Estimates for ideal, clean interfaces

Task: estimate the surrogate r2SCAN+rVV10 result for I4/mcm W2B(001) on Fm-3m Rb2Se(110) (remark: this method failed a lab check: work of separation).
Answer: work of interfacial separation 1.24 J m-2

Task: estimate the surrogate r2SCAN+rVV10 result for HfRu(110) with a gold(111) overlayer.
Answer: work of interfacial separation 3.48 J m-2

Task: estimate the surrogate r2SCAN+rVV10 result for iridium(111) on an olivine-type beryllium aluminate (101) substrate (remark: this method failed a lab check: a work of adhesion's change between two substrates).
Answer: work of separation (WoS) 1.27 J m-2

Q: What does surrogate r2SCAN+rVV10 give for thallium bromide (110) with a niobium tetratelluride (110) overlayer (remark: this method failed a lab check: work of separation)?
A: The work of interfacial separation is 0.26 J m-2.